{"formula": "Co3Y on top of amorphous HfSiO4, with 2 interfacial O atoms per nm²", "xc": "ML-DFT-r2SCAN", "remark": "a learned potential made the glass", "unrelaxed work of separation [J/m²]": 2.29}
{"formula": "crystalline Hf3CrN4 on top of amorphous Al2O3", "xc": "ML-DFT-r2SCAN", "remark": "a learned potential made the glass", "unrelaxed work of separation [J/m²]": 1.13}
{"formula": "crystalline Pd3Ir on top of amorphous ZrO2", "xc": "ML-DFT-r2SCAN", "remark": "a learned potential made the glass", "unrelaxed work of separation [J/m²]": 1.29}
{"formula": "largely disordered CaZr on top of amorphous HfO2", "xc": "ML-DFT-r2SCAN", "remark": "a learned potential made the glass", "unrelaxed work of separation [J/m²]": 3.68}
{"formula": "Er3Pt on amorphous Al2O3", "xc": "ML-DFT-r2SCAN", "remark": "a learned potential made the glass", "unrelaxed work of separation [J/m²]": 3.62}
{"formula": "largely disordered AgAl on amorphous HfO2 with 2 O/nm² between them", "xc": "ML-DFT-r2SCAN", "remark": "a learned potential made the glass", "unrelaxed work of separation [J/m²]": 2.98}
{"formula": "crystalline Cr3Si on top of amorphous ZrO2, with 4.5 interfacial O atoms per nm²", "xc": "ML-DFT-r2SCAN", "remark": "a learned potential made the glass", "unrelaxed work of separation [J/m²]": 2.92}
{"formula": "Mg3Fe on top of amorphous ZrO2", "xc": "ML-DFT-r2SCAN", "remark": "a learned potential made the glass", "unrelaxed work of separation [J/m²]": 1.87}
{"formula": "Re3Os on amorphous Al2O3", "xc": "ML-DFT-r2SCAN", "remark": "a learned potential made the glass", "unrelaxed work of separation [J/m²]": 2.07}
{"formula": "AgHf on top of amorphous HfSiO4", "xc": "ML-DFT-r2SCAN", "remark": "a learned potential made the glass", "unrelaxed work of separation [J/m²]": 1.21}
{"formula": "NPt on amorphous Al2O3 with 2 O/nm² between them", "xc": "ML-DFT-r2SCAN", "remark": "a learned potential made the glass", "unrelaxed work of separation [J/m²]": 2.05}
{"formula": "crystalline PtZrN2 on top of amorphous Al2O3", "xc": "ML-DFT-r2SCAN", "remark": "a learned potential made the glass", "unrelaxed work of separation [J/m²]": 1.63}
{"formula": "largely disordered NiTa on top of amorphous Al2O3", "xc": "ML-DFT-r2SCAN", "remark": "a learned potential made the glass", "unrelaxed work of separation [J/m²]": 3.26}
{"formula": "Re3Pd on top of amorphous ZrO2, with 4.5 interfacial O atoms per nm²", "xc": "ML-DFT-r2SCAN", "remark": "a learned potential made the glass", "unrelaxed work of separation [J/m²]": 2.62}
{"formula": "crystalline IrMo on amorphous ZrO2", "xc": "ML-DFT-r2SCAN", "remark": "a learned potential made the glass", "unrelaxed work of separation [J/m²]": 2.99}
{"formula": "Nb3Co on amorphous SiO2", "xc": "ML-DFT-r2SCAN", "remark": "a learned potential made the glass", "unrelaxed work of separation [J/m²]": 2.06}
{"formula": "crystalline HfCr on top of amorphous Al2O3", "xc": "ML-DFT-r2SCAN", "remark": "a learned potential made the glass", "unrelaxed work of separation [J/m²]": 3.92}
{"formula": "W3Rh on amorphous SiO2", "xc": "ML-DFT-r2SCAN", "remark": "a learned potential made the glass", "unrelaxed work of separation [J/m²]": 1.38}
{"formula": "crystalline W3VN4 on top of amorphous Al2O3, with 4.5 interfacial O atoms per nm²", "xc": "ML-DFT-r2SCAN", "remark": "a learned potential made the glass", "unrelaxed work of separation [J/m²]": 3.20}
{"formula": "Hf3Mg on top of amorphous HfO2", "xc": "ML-DFT-r2SCAN", "remark": "a learned potential made the glass", "unrelaxed work of separation [J/m²]": 2.90}
{"formula": "Lu3W on top of amorphous Al2O3, with 7 interfacial O atoms per nm²", "xc": "ML-DFT-r2SCAN", "remark": "a learned potential made the glass", "unrelaxed work of separation [J/m²]": 3.12}
{"formula": "AlCa on top of amorphous HfO2, with 2 interfacial O atoms per nm²", "xc": "ML-DFT-r2SCAN", "remark": "a learned potential made the glass", "unrelaxed work of separation [J/m²]": 2.77}
{"formula": "largely disordered Ta3Zr on amorphous HfO2", "xc": "ML-DFT-r2SCAN", "remark": "a learned potential made the glass", "unrelaxed work of separation [J/m²]": 3.68}
{"formula": "crystalline Ta3Ti on top of amorphous ZrO2", "xc": "ML-DFT-r2SCAN", "remark": "a learned potential made the glass", "unrelaxed work of separation [J/m²]": 3.95}